Learned estimates of DFT results for materials that may not exist (not first-principles results)

When rhombohedral SnNi8Ca3 (R3m, no. 160) is calculated with ML-r2SCAN, the intrinsic resistivity at 300 K is 45 uOhm cm. We ran ML-r2SCAN on hexagonal Ga2Rh3Y (P6/mmm, no. 191) and found that its intrinsic resistivity at 300 K is 23 uOhm cm. We ran ML-PBEsol+SOC on hexagonal InTa2C (P6_3/mmc, no. 194) and found that its intrinsic resistivity at 300 K is 19 uOhm cm. When orthorhombic Co4ScSi (Cmmm, no. 65) is calculated with ML-r2SCAN, the intrinsic resistivity at 300 K is 28 uOhm cm.